Estimates for ideal, clean interfaces

Formula; Method; Work of separation per unit area [J/m2]
cubic C(110)/AlGaN2(010) [wurtzite (10-10)] stack; surrogate r²SCAN+rVV10; 2.4